According to ML-r2SCAN, La3Mg3Bi2Au [P-62m] has a plasma energy of 1.97 eV.

According to ML-r2SCAN, SrMgPtAl2 [Imm2] has a plasma energy of 5.23 eV.

According to ML-r2SCAN, AlAuIn2 [P-3m1] has a plasma energy of 7.34 eV.

At the ML-r2SCAN level, ScCu2Zn [P63/mmc] shows a plasma energy of 5.14 eV.

According to ML-r2SCAN, Sc6Ga15FeAu [Fmm2] has a plasma energy of 3.16 eV.

At the ML-r2SCAN level, BaSrRhY [R3m] shows a plasma energy of 2.13 eV.

At the ML-r2SCAN level, RuIrO5 [P4/nmm] shows a plasma energy of 3.82 eV.

According to ML-r2SCAN, Zr2Au9Al [P4/mmm] has a plasma energy of 4.12 eV.

According to ML-r2SCAN, V4Cr3Ga [P4/mmm] has a plasma energy of 3.26 eV.

At the ML-r2SCAN level, Y2Ag2Sn3Pd [Cmcm] shows a plasma energy of 3.40 eV.

At the ML-r2SCAN+rVV10 level, La3InO [Cmcm] shows a plasma energy of 2.86 eV.

At the ML-r2SCAN level, Sc4As3Ga16 [P4/mmm] shows a plasma energy of 4.80 eV.